{"compound": "As4PPd4Ru2SnSr3", "space_group": "No. 129", "system": "(001) surface plane", "method": "ML-r2SCAN", "adsorption energy of NH3 calculated with the r²SCAN functional [eV]": -0.81}
{"compound": "CaIrO3-type CoF3Na", "system": "(131) surface plane, from the bulk band edges", "method": "ML-r2SCAN+U", "valence band maximum below the vacuum level [eV]": 6.31}